{"compound": "rhombohedral IrCaF6(01-12) slab", "space_group": "R-3", "system": "from the bulk band edges", "method": "ML-hybrid DFT (HSE06)", "ionization energy [eV]": 8.50}
{"compound": "triclinic C15H13N3O5(1-21) slab", "space_group": "P-1", "system": "from the bulk band edges", "method": "ML-hybrid DFT (HSE06)", "ionization energy [eV]": 6.20}
{"compound": "rhombohedral Ce3La6N10(01-18) slab", "space_group": "R-3m", "system": "from the bulk band edges", "method": "ML-DFT (r2SCAN)", "ionization energy [eV]": 2.93}
{"compound": "rhombohedral AgCs5Sb2(01-15) slab", "space_group": "R-3m", "system": "from the bulk band edges", "method": "ML-r2SCAN+rVV10", "ionization energy [eV]": 2.23}